Properties predicted by machine learning (not calculations)

ML-DFT-r2SCAN run on Ti4C2SnIn [P-6m2, #187] finished: elastic stiffness C33 = 269 GPa
ML-DFT-r2SCAN run on NiPa2C2 [I4/mmm, #139] finished: Young's modulus = 204 GPa